Calculated results with some random noise added

[approximate HSE06] bulk hexagonal BN, silicon replacing a boron atom paired with a V_N vacancy: energy lowering upon pairing, Si_B(+1) + v_N(+1) → Si_B–v_N(+2) = 0.84 eV
[approximate HSE06] polar orthorhombic HfO2, first-neighbour pair formed by one Si atom in place of a host Hf atom and a vacancy left by a missing O atom: binding energy (positive if they attract) (Si_Hf(0) + v_O(0) → Si_Hf–v_O(0)) = 0.76 eV